Estimates, from a fitted model

# ML-estimated elastic constant C44 [GPa]; ML-estimated Debye θ [K]; ML-estimated formation enthalpy [eV per atom]; ML-estimated bulk modulus [gigapascals]; ML-estimated nanoindentation hardness [GPa]
Bi7TcZn2O16 is 33, 255, -1.39, 67, 3.74
TeO1.97S0.03 is 23, 232, -1.13, 49.6, 3.69
CuCoCr is 110, 441, 0.09, 164, 2.89
Nb1.5Cr1.5Si0.9 is 130, 521, -0.39, 203, 12.9
HfN1.164As0.036 is 140, 446, -1.86, 237, 23.9
AlAgCs2Cl6 (Fm-3m, No. 225) is 8, 162, -1.90, 20.9, 1.03
europium monosilicide (EuSi) is 33, 275, -0.72, 54, 3.95
Cl3O is 3.7, 160, -0.15, 7.1, 0.78
RbSr6Zn3BrO12 is 44, 366, -2.38, 86, 5.2
Y2MgS4 (Fd-3m, No. 227) is 32, 312, -2.17, 70, 3.19
Ga0.4V3Si0.6 is 78, 474, -0.39, 179, 11.1
Tb2Ti2Te0.42O6.58 is 73, 444, -3.50, 160, 9.3
Yb2Zr2O7 is 100, 506, -3.76, 182, 13.9
Sc4BaH2Se8 is 26, 241, -1.59, 43.9, 2.70
CdLiI3 is 6.7, 131, -0.97, 17.9, 0.68
Hf0.75Mo0.25 is 34, 179, -0.09, 119, 3.21
Ru0.8Fe0.2 is 180, 496, 0.04, 283, 3.77
PdCoCr is 110, 390, -0.01, 171, 2.52
Im-3m Fe0.76Au0.24 is 78, 275, 0.08, 130, 3.31
InCe is 34, 179, -0.58, 52, 1.41
IrFe2 is 120, 349, -0.09, 199, 3.91
nickel(II) hydride (NiH2) is 78, 589, 0.01, 144, 4.65
Bi2Zn is 14, 142, -0.02, 40.6, 1.21
HoGe2Ru2 is 56, 292, -0.67, 136, 4.93